Estimated by a model fitted to DFT

crystal; symmetry; case; theory; remark; result
rock-salt MgO; -; one Li atom in place of a host Mg atom paired with a single F interstitial at nearest-neighbour distance; ML-predicted HSE06; shallow levels aren't counted; ε(0/-1) above the valence band maximum 1.47 eV
zinc-blende InP; F-43m; Ga on P's site next to interstitial Na; ML-HSE06; shallow levels aren't counted; ε(0/-1) − E_V 0.8 eV
3C-SiC; -; complex of N at a C site and Te replacing a C atom; ML-HSE06; shallow levels aren't counted; thermodynamic charge transition level (+3/+2) from the valence band 1.79 eV
baddeleyite-type HfO2; -; Te in place of one O atom paired with W replacing a Hf atom; ML-predicted HSE06; shallow levels aren't counted; transition level above valence band (+1/0) 3.4 eV